Values estimated by a neural network for known or invented materials

When amorphous Nb48Hf36Ta16 oxide is calculated with ML-r²SCAN with HSE06's shift (remark: a learned potential made the glass; this method failed a lab check), the predicted Tauc gap is 4.32 eV.
When amorphous GeAsSe (atomic ratio Ge:As:Se = 13:28:59) is calculated with ML-r²SCAN with HSE06's shift (remark: a learned potential made the glass; this method failed a lab check), the predicted Tauc gap is 1.64 eV.
When amorphous Bi–In–O (28.8 at.% Bi, 11.2 at.% In and 60 at.% O) is calculated with ML-r²SCAN with HSE06's shift (remark: a learned potential made the glass; this method failed a lab check), the predicted Tauc gap is 2.98 eV.
We ran ML-r²SCAN with HSE06's shift on amorphous Zr–Ti–Al–O (26.1 at.% Zr, 4.7 at.% Ti, 3 at.% Al and 66.2 at.% O) (remark: a learned potential made the glass; this method failed a lab check) and found that its predicted Tauc gap is 4.48 eV.
When amorphous As21Zr28Se43Te8 is calculated with ML-r²SCAN with HSE06's shift (remark: a learned potential made the glass; this method failed a lab check), the predicted Tauc gap is 1.55 eV.
When amorphous GeAsTeS (atomic ratio Ge:As:Te:S = 19:39:20:22) is calculated with ML-r²SCAN with HSE06's shift (remark: a learned potential made the glass; this method failed a lab check), the predicted Tauc gap is 0.91 eV.
We ran ML-r²SCAN with HSE06's shift on amorphous Si–La–O–N (27.4 at.% Si, 9.6 at.% La, 50.4 at.% O and 12.6 at.% N) (remark: a learned potential made the glass; this method failed a lab check) and found that its predicted Tauc gap is 5.30 eV.
We ran ML-r²SCAN with HSE06's shift on amorphous Sr–Si–Ta–O (22 at.% Sr, 13.6 at.% Si, 4.4 at.% Ta and 60.1 at.% O) (remark: a learned potential made the glass; this method failed a lab check) and found that its predicted Tauc gap is 5.52 eV.